# A fitted model's guesses for materials that may not exist (not first-principles results)

| formula | method | remark | estimated Tauc optical gap [eV] |
|---|---|---|---|
| non-crystalline Te33Se30Si24P13 | ML-r2SCAN with HSE06's shift | a learned potential made the glass; this method failed a lab check | 1.3 |
| non-crystalline Hf0.78Al0.13Si0.09O0.77N0.77 | ML-r2SCAN with HSE06's shift | a learned potential made the glass; this method failed a lab check | 3.4 |
| amorphous Ge39Si19Sb31S11 | ML-r2SCAN with HSE06's shift | a learned potential made the glass; this method failed a lab check | 0.4 |
| non-crystalline Al2O3-SiO2-ZrO2 (molar ratio 60:22.4:17.6) | ML-r2SCAN with HSE06's shift | a learned potential made the glass; this method failed a lab check | 5.7 |
| amorphous Al79Nb13Bi6Si2 oxide | ML-r2SCAN with HSE06's shift | a learned potential made the glass; this method failed a lab check | 4.4 |
| amorphous Sb19Ge11Te70 | ML-r2SCAN with HSE06's shift | a learned potential made the glass; this method failed a lab check | 0.5 |
| amorphous Mo65La35 oxide | ML-r2SCAN with HSE06's shift | a learned potential made the glass; this method failed a lab check | 4.2 |
| non-crystalline Se60Te25Ga15 | ML-r2SCAN with HSE06's shift | a learned potential made the glass; this method failed a lab check | 1.0 |
| non-crystalline Al2O3-SrO (molar ratio 60:40) | ML-r2SCAN with HSE06's shift | a learned potential made the glass; this method failed a lab check | 5.3 |
| amorphous Ta72Bi28 oxide | ML-r2SCAN with HSE06's shift | a learned potential made the glass; this method failed a lab check | 4.3 |
| amorphous Zr83Ta9Ba8 oxynitride with 32% N | ML-r2SCAN with HSE06's shift | a learned potential made the glass; this method failed a lab check | 3.4 |
| non-crystalline Se40Te33Ge18In9 | ML-r2SCAN with HSE06's shift | a learned potential made the glass; this method failed a lab check | 1.0 |
| non-crystalline Bi2O3-TiO2 (molar ratio 63.9:36.1) | ML-r2SCAN with HSE06's shift | a learned potential made the glass; this method failed a lab check | 3.3 |
| amorphous Ge82Bi18 oxide | ML-r2SCAN with HSE06's shift | a learned potential made the glass; this method failed a lab check | 4.6 |
| non-crystalline La0.47Zr0.34Bi0.19O0.36N0.88 | ML-r2SCAN with HSE06's shift | a learned potential made the glass; this method failed a lab check | 2.5 |
| amorphous As37Sb30Se26Si7 | ML-r2SCAN with HSE06's shift | a learned potential made the glass; this method failed a lab check | 0.7 |
| non-crystalline Ge60Se40 | ML-r2SCAN with HSE06's shift | a learned potential made the glass; this method failed a lab check | 0.6 |
| non-crystalline Te42Ga28Sb20Ge10 | ML-r2SCAN with HSE06's shift | a learned potential made the glass; this method failed a lab check | 0.6 |
| non-crystalline MgO-TiO2 (molar ratio 52:48) | ML-r2SCAN with HSE06's shift | a learned potential made the glass; this method failed a lab check | 4.3 |
| non-crystalline TiO2-Nb2O5-La2O3-ZrO2 (molar ratio 88:5.4:3.3:3.3) | ML-r2SCAN with HSE06's shift | a learned potential made the glass; this method failed a lab check | 4.1 |
| non-crystalline Y2O3-Bi2O3 (40 mol% Bi2O3, balance Y2O3) | ML-r2SCAN with HSE06's shift | a learned potential made the glass; this method failed a lab check | 3.4 |
| non-crystalline SiO2-ZnO (molar ratio 81:19) | ML-r2SCAN with HSE06's shift | a learned potential made the glass; this method failed a lab check | 5.3 |
| amorphous Zr59Hf32Si9 oxide | ML-r2SCAN with HSE06's shift | a learned potential made the glass; this method failed a lab check | 5.2 |
| non-crystalline Hf0.55Si0.36Zr0.09O0.8N0.8 | ML-r2SCAN with HSE06's shift | a learned potential made the glass; this method failed a lab check | 3.6 |